At the ML-r²SCAN level, AuCaIn4 [Cmcm] shows a Pugh's ratio B/G of 2.5.
At the ML-r²SCAN level, INiO6Y [P312] shows a V/N of 12 A^3/atom.
According to ML-r2SCAN+rVV10, a film of ThSe (100) (Fm-3m) on AlF3 (01-12) (R-3c) has a potential step due to the interface dipole of -2.1 eV.
According to ML-r²SCAN, CoGd4Zn3 [R-3m] has a second-order elastic constant C44 of 31 GPa.
According to ML-r²SCAN, a (100) slab of As2Ba2CuO8 [C2/m] has an estimated surface band gap of 1.6 eV.
According to ML-r²SCAN, K4Nb2O23Sn8 [P-1] has a valence-band separation Ev1 − Ev2 of 0.01 eV.
According to ML-r²SCAN, Al7As8Zn [F-43m] has a reflectance (λ = 450 nm) of 29 %.
According to ML-r2SCAN+U, Cr2GeO4 [Pbam] (at 300 kelvin) has a mode-heat-capacity-weighted average anharmonic linewidth as a percentage of frequency of 1.7.